Machine-learning estimates, not calculations

Q: What does estimated HSE06 give for the complex formed by a vacant titanium site and a substitutional lutetium impurity at the titanium site (VTi–LuTi) in anatase (TiO<sub>2</sub>)?
A: The pair binding energy for (Lu<sub>Ti</sub>-Va<sub>Ti</sub>)<sup>+1</sup> from Lu<sub>Ti</sub><sup>+1</sup> + Va<sub>Ti</sub><sup>0</sup> (positive = bound) is 0.93 eV.

Task: estimate the ML-estimated HSE06 result for the complex formed by a substitutional antimony impurity at the germanium site and a substitutional silver impurity at the germanium site (SbGe–AgGe) in α-quartz GeO<sub>2</sub>.
Answer: pair binding energy for E<sub>F</sub> = E<sub>v</sub> + E<sub>g</sub>/2 (positive = bound) 1.31 eV

Task: estimate the estimated HSE06 result for the complex formed by a substitutional scandium impurity at the gallium site and a substitutional sodium impurity at the gallium site (ScGa–NaGa) in β-Ga<sub>2</sub>O<sub>3</sub>.
Answer: pair binding energy for neutral pair from neutral constituents (positive = bound) 0.17 eV

Q: What does estimated HSE06 give for the complex formed by an oxygen interstitial and a substitutional arsenic impurity at the oxygen site (O<sub>i</sub>–As<sub>O</sub>) in alpha-quartz SiO<sub>2</sub>?
A: The pair binding energy for (As<sub>O</sub>-O<sub>i</sub>)<sup>-1</sup> from As<sub>O</sub><sup>-1</sup> + O<sub>i</sub><sup>0</sup> (positive = bound) is 3.5 eV.